compound	symmetry	case	method	remark	result
CaTe2	Immm	-	ML-DFT-r2SCAN	-	B_0 36 GPa
CaUSnGe2	P2_13	-	ML-DFT-r2SCAN	-	resistivity ρ at 300 K 95 μΩ-cm
TiGa3 on diamond(111)	-	-	ML-r2SCAN with HSE06 band edges	this method failed a lab check	n-type Schottky barrier 4.1 eV
Y(10-10)/1L-α-In2Se3 (tetrahedral In down) contact	-	-	ML-r2SCAN+rVV10 with HSE06 band edges	this method failed a lab check	n-type Schottky barrier 0.4 eV
Pt2Mg5Au5	I4/m	-	ML-DFT-r2SCAN	-	estimated band-gap energy 0.0 eV
AgHg2SiS4	I-42m	Na_Hg, in the growth regime where the defect forms most readily	ML-r2SCAN with HSE06 band edges	further charges may be stable	defect formation energy at mid-gap 0.3 eV
cubic BP(110)/tetragonal ZrAl3(101)	-	-	ML-r2SCAN+rVV10	this method failed a lab check	W_sep 2.6 J m⁻²
Re	P63/mmc	dilute Hf solute	ML-DFT-r2SCAN	-	solution energy referenced to the solute's elemental chemical potential 0.3 eV
amorphous Al0.6Y0.4O0.91N0.39 on monolayer MoS2	-	-	ML-r2SCAN with hybrid band edges	a learned potential made the glass; this method failed a lab check	electron injection barrier 2.6 eV
Al0.5Ga0.5Sb/InP0.875Sb0.125 on CdTe(001)	-	-	ML-HSE06 + spin-orbit coupling	this method failed a lab check	CBO (InP0.875Sb0.125 − Al0.5Ga0.5Sb) -0.8 eV
1T-TaS2/1L-MoTe2 contact	-	-	ML-r2SCAN+rVV10 with HSE06 band edges	this method failed a lab check	n-type Schottky barrier 1.2 eV
C7H14Cl4O5S	P1	-	ML-r2SCAN+rVV10	-	effective mass of electrons 7 m₀
Hg(N3)2	Fddd	Hg diffusion via vacancies, ion charge: 2, path: the easiest	ML-r2SCAN on a learned potential's paths	-	diffusion energy barrier 0.9 eV
HfGa	I4_1/amd	-	ML-DFT-r2SCAN	without LO-TO splitting	highest-frequency Γ mode without LO–TO splitting 249 cm-1
EuTh6Cd7B4Ru	R3m	-	ML-DFT-r2SCAN	-	plasma energy 2.2 eV
Sn	I4_1/amd	isolated La impurity	ML-DFT-r2SCAN	-	solution energy referenced to the solute's elemental chemical potential -1.6 eV
CuAlGeS4	P4/mcc	-	ML-DFT-HSE06	-	electronic contribution to the dielectric constant 5.5
P63/mmc Sc2O2S(0001) on P63mc InN(0001)A	-	-	ML-r2SCAN+rVV10 with HSE06 band edges	-	VBO (Sc2O2S − InN) -0.1 eV
In3Co6NiGa2	P-3m1	-	ML-DFT-r2SCAN	-	B_0 136 GPa
Nb2V3Si2Ge3S6O4	P6_3/mmc	-	ML-DFT-r2SCAN	-	plasma energy 1.8 eV
La2AgInSi2	P-6m2	-	ML-DFT-r2SCAN	-	shear modulus μ 45 GPa
Te41Sb35Se24 glass	-	-	ML-r2SCAN+rVV10	a learned potential made the glass	formation energy relative to the pure elements -0.1 eV atom⁻¹
AlVO4	I-4	(100) surface	ML-DFT-r2SCAN	-	valence band maximum below the vacuum level 8.4 eV
Ir(111) on CoSi2(111) (fluorite structure)	-	-	ML-r2SCAN+rVV10	this method failed a lab check	W_sep 4.3 J m⁻²
MnPt2TiO7	P2/m	-	ML-r2SCAN+U	-	E_f -1.7 eV atom⁻¹
InAs0.75P0.25/In0.5Al0.5As on InP(110)	-	-	ML-HSE06 + spin-orbit coupling	this method failed a lab check	CBO (In0.5Al0.5As − InAs0.75P0.25) 0.5 eV
La2ZnCrAg4Te4	P2_1/c	-	ML-r2SCAN, quasi-harmonic to first order	-	α_V/3 at 300 K (r2SCAN) 18 ppm/°C
Zr6Nb2C5	P2_1/c	(10-2) face	ML-DFT-r2SCAN	-	work function φ 3.4 eV
Fe(110)/1L-ZrSe2 contact	-	-	ML-r2SCAN+rVV10 with HSE06 band edges	this method failed a lab check	n-type Schottky barrier 0.3 eV
YCuTeS	P2_1/c	Sb_Te	ML-DFT-HSE06	further charges may be stable	(0/-) CTL above the VBM 0.1 eV
K2HgAsI6	Fm-3m	(221) face	ML-r2SCAN+rVV10	-	surface energy per unit area 0.1 J m⁻²
BiCuTiO4	Cc	-	ML-r2SCAN+rVV10	-	estimated band-gap energy 1.3 eV